crystal	theory	remark	unrelaxed work of separation [J/m²]
Bi gate on a-ZrO2	ML-r²SCAN	a learned potential made the glass	0.17
Cu3Ni gate on a-ZrO2	ML-r²SCAN	a learned potential made the glass	1.36
PtTc on amorphous Al2O3	ML-r²SCAN	a learned potential made the glass	1.71
Lu3Pt gate on a-ZrO2	ML-r²SCAN	a learned potential made the glass	4.44
crystalline OsRu gate on a-ZrO2	ML-r²SCAN	a learned potential made the glass	1.75
BiSc on amorphous ZrO2	ML-r²SCAN	a learned potential made the glass	2.06
Au3Pt gate on a-ZrO2	ML-r²SCAN	a learned potential made the glass	0.69
Hf3Mo gate on a-HfSiO4	ML-r²SCAN	a learned potential made the glass	2.92